orthorhombic ScVO4 in Pnc2, orthorhombic, native vanadium interstitial, growth conditions giving the lowest defect formation energy / ML-r2SCAN with HSE06 band edges (remark: further charges may be stable) / formation energy (charge +1, Fermi level at VBM): -1.1 eV
Ba2LaBiO6 in C2/m, Zr on La's site, in the growth that favours it most / ML-r2SCAN with HSE06 band edges (remark: further charges may be stable) / formation energy (charge +1, Fermi level at VBM): -1.6 eV
Cd2SnGeAs4 in I-4, Sn on Cd's site, in the growth that favours it most / ML-r2SCAN+rVV10 with HSE06 band edges (remark: further charges may be stable) / formation energy (charge +1, Fermi level at VBM): 0.5 eV
AlAs in F-43m, As vacancy, in the growth that favours it most / ML-r2SCAN+rVV10 with HSE06 band edges (remark: further charges may be stable) / formation energy (charge +1, Fermi level at VBM): 1.9 eV
monoclinic Hg6SeS5 in C2/m, monoclinic, F substituting for S, growth conditions giving the lowest defect formation energy / ML-r2SCAN+rVV10 with HSE06 band edges (remark: further charges may be stable) / formation energy (charge +1, Fermi level at VBM): -0.5 eV
tetragonal Ba2HfO4 in I4/mmm, tetragonal, La substituting for Ba, growth conditions giving the lowest defect formation energy / ML-r2SCAN with HSE06 band edges (remark: further charges may be stable) / formation energy (charge +1, Fermi level at VBM): -3.7 eV
monoclinic Mg3In2Se6 in C2/m, monoclinic, F substituting for Se, growth conditions giving the lowest defect formation energy / ML-r2SCAN+rVV10 with HSE06 band edges (remark: further charges may be stable) / formation energy (charge +1, Fermi level at VBM): -0.2 eV
monoclinic AsS2 in P21, monoclinic, Br substituting for S, growth conditions giving the lowest defect formation energy / ML-r2SCAN+rVV10 with HSE06 band edges (remark: further charges may be stable) / formation energy (charge +1, Fermi level at VBM): 0.5 eV
orthorhombic ordered MgSe0.75S0.25 in Pmn21, orthorhombic, native Se interstitial, growth conditions giving the lowest defect formation energy / ML-r2SCAN+rVV10 with HSE06 band edges (remark: further charges may be stable) / formation energy (charge +1, Fermi level at VBM): 0.8 eV
GeSe in Pnma, As on Ge's site, in the growth that favours it most / ML-r2SCAN+rVV10 with HSE06 band edges (remark: further charges may be stable) / formation energy (charge +1, Fermi level at VBM): 0.3 eV
rhombohedral SbI3 in R-3, rhombohedral, H interstitial, growth conditions giving the lowest defect formation energy / ML-r2SCAN+rVV10 with HSE06 band edges (remark: further charges may be stable) / formation energy (charge +1, Fermi level at VBM): 0.5 eV
monoclinic BeSiAsP in Cc, monoclinic, As-site vacancy, growth conditions giving the lowest defect formation energy / ML-r2SCAN with HSE06 band edges (remark: further charges may be stable) / formation energy (charge +1, Fermi level at VBM): 1.9 eV